According to ML-r2SCAN+U, GdNi2SbO7 (P4mm) has a bulk modulus of 168 GPa.
According to ML-r2SCAN+rVV10, amorphous Mg38Al32Hf26Ti4 oxide (remark: a learned potential made the glass) has a formation energy of -3.29 eV/atom.
At the ML-r2SCAN with HSE06's shift level, amorphous Al$_2$O$_3$–TiO$_2$ (51.5 mol% Al$_2$O$_3$, 48.5 mol% TiO$_2$) (remark: a learned potential made the glass; this method failed a lab check) shows an estimated Tauc gap of 4.30 eV.
According to ML-r2SCAN+rVV10, Na4Eu3DySi3GeO16 (P2) has an electron effective mass of 27.2 m_e.
At the ML-r²SCAN level, Ni$_{12}$Sc$_2$Ge$_7$ (No. 174) shows a plasma frequency of 2.37 eV.
According to ML-r2SCAN+rVV10 with HSE06 band edges, P4/mcc TaTe4(100) on Fdd2 Sr3P4(010) (remark: this method failed a lab check) has an electron barrier of 0.90 eV.
According to ML-r²SCAN, MgGeSbRhF$_{11}$ (No. 2) has a static dielectric constant of 8.3.
According to ML-r2SCAN+rVV10, KRb3Sr4Cd4Br20 (R3) has an electron effective mass of 0.43 m_e.
At the ML-r²SCAN level, monoclinic Sr2Pb2PrCu3O8 (P21/c, no. 14) shows a shear modulus of 47.1 GPa.
According to ML-r²SCAN, the Ti$_4$HfO$_{10}$(0 1 -1) surface (No. 2) has an ionization potential of 7.64 eV.
According to ML-r2SCAN+rVV10 with HSE06 band edges, cubic Cu$_3$TaS$_4$(110)/orthorhombic Ag$_3$PS$_4$(100), fit 2 has a valence offset (film less substrate) of 0.40 eV.
According to ML-r²SCAN, rhombohedral Ba2SrBRuO7 (R3, no. 146) has an electronic permittivity of 4.57.